glassy La$_2$O$_3$-Ta$_2$O$_5$-TiO$_2$-HfO$_2$ (24.2 mol% TiO$_2$, 24.2 mol% HfO$_2$ and 13.6 mol% Ta$_2$O$_5$, balance La$_2$O$_3$) / ML-r²SCAN+rVV10 (remark: a learned potential made the glass) / per-atom formation energy -3.61 eV atom⁻¹
glassy Si$_{0.72}$Al$_{0.2}$B$_{0.08}$O$_{1.2}$N$_{0.44}$ / ML-r²SCAN+rVV10 (remark: a learned potential made the glass) / per-atom formation energy -2.37 eV atom⁻¹
glassy Si$_{0.7}$Al$_{0.3}$O$_{0.72}$N$_{0.75}$ / ML-r²SCAN+rVV10 (remark: a learned potential made the glass) / per-atom formation energy -1.98 eV atom⁻¹
glassy Y$_2$O$_3$-Al$_2$O$_3$-Sc$_2$O$_3$-La$_2$O$_3$ (29 mol% Al$_2$O$_3$, 19 mol% Sc$_2$O$_3$ and 5 mol% La$_2$O$_3$, balance Y$_2$O$_3$) / ML-r²SCAN+rVV10 (remark: a learned potential made the glass) / per-atom formation energy -3.67 eV atom⁻¹
glassy P$_{0.95}$Zr$_{0.05}$O$_{1.26}$N$_{0.81}$ / ML-r²SCAN+rVV10 (remark: a learned potential made the glass) / per-atom formation energy -1.77 eV atom⁻¹
melt-quenched amorphous Ca$_{87}$Zr$_9$Mg$_4$ / ML-DFT (r2SCAN) (remark: a learned potential made the glass) / per-atom formation energy 0.11 eV atom⁻¹
glassy Ge$_{58}$Sn$_{29}$As$_{13}$ / ML-r²SCAN+rVV10 (remark: a learned potential made the glass) / per-atom formation energy 0.15 eV atom⁻¹
glassy HfO$_2$-SiO$_2$-WO$_3$ (22 mol% SiO$_2$ and 16 mol% WO$_3$, balance HfO$_2$) / ML-r²SCAN+rVV10 (remark: a learned potential made the glass) / per-atom formation energy -3.22 eV atom⁻¹
amorphous Fe78W12P10 / ML-DFT (r2SCAN) (remark: a learned potential made the glass) / per-atom formation energy 0.10 eV atom⁻¹
glassy Y$_2$O$_3$-doped SrO (17.6 mol% Y$_2$O$_3$) / ML-r²SCAN+rVV10 (remark: a learned potential made the glass) / per-atom formation energy -3.19 eV atom⁻¹
amorphous Ti58Ba27W15 oxide / ML-r²SCAN+rVV10 (remark: a learned potential made the glass) / per-atom formation energy -3.18 eV atom⁻¹
glassy C$_{64}$O$_{14}$In$_{12}$Cu$_{10}$ (ρ = 1.372 g/cm³) / ML-r²SCAN+rVV10 (remark: a learned potential made the glass) / per-atom formation energy 0.03 eV atom⁻¹